Properties predicted by machine learning for possibly hypothetical materials (not calculations).

Calculations on Ca2AlRhO6 (space group P21/c) with ML-hybrid DFT (HSE06) yield a predicted VBM–CBM gap of 0.76 eV.
With ML-r2SCAN+rVV10, we obtain for the (100) face of La3Ni4Te7 (space group C2/m) a specific surface energy of 0.66 J m⁻².
With ML-r2SCAN+rVV10 with HSE06 band edges, we obtain for Cu(001) on KBr(001) (rock salt structure) an n-type Schottky barrier of 2.13 eV.
Calculations on HfO9Sn3Sr (space group P-6c2) with ML-DFT (r2SCAN) yield a hole effective mass of 4.6 m_0.
Calculations on Hf3Ru8Sc2Ti3 (space group Cmmm) with ML-DFT (r2SCAN) yield a predicted VBM–CBM gap of 0.00 eV.
With ML-DFT (r2SCAN), we obtain for Ca2YCu3P6 (space group Pmmm) a B0 of 87 GPa.
Calculations on the (001) surface of Ti7Zn10Ga3 (space group Cm) with ML-RPBE yield a DFT-RPBE OH adsorption energy of -0.90 eV.
With ML-DFT (r2SCAN), we obtain for the (31-1) face of As4HfN4O8Ti (space group Pc) a specific surface energy of 0.82 J m⁻².
Calculations on amorphous HfO2 covered by crystalline RhTaN2, with 7 interfacial O atoms per nm² with ML-DFT (r2SCAN) (remark: a learned potential made the glass) yield a work of separation W_sep without relaxation of 3.90 J m⁻².
With ML-DFT (r2SCAN), we obtain for LaMg6Sc13In2Co2 (space group P-43m) a shear modulus μ of 31.8 GPa.
With ML-DFT (r2SCAN), we obtain for amorphous SiO2/HfO2 with a mixed-oxide dipole layer (75% Be, 25% Ge) (remark: a learned potential made the glass; this method failed a lab check; the HfO2 is largely crystalline) a ΔVth of 0.133 V.
With ML-DFT (r2SCAN), we obtain for Ni14SiV (space group C2/m) a shear modulus μ of 96 GPa.